At the ML-r²SCAN level, α-FeSi2 on a 3C-SiC(001) substrate shows an interface energy of 2.02 J/m².
According to ML-r²SCAN, trigonal La9Mg2InRe12 intermetallic (space group No. 162) has an estimated band gap of 0.00 eV.
According to ML-r2SCAN+rVV10, the (401) surface of CaSnCl4 (space group C2/m) (from the bulk band edges) has an ionization energy of 6.54 eV.
According to ML-HSE, the point defect Ti_Ta in monoclinic magnesium tantalum nitride (Mg2TaN3) (space group No. 12) (remark: further charges may be stable) has a transition level above valence band (0/-1) of 0.00 eV.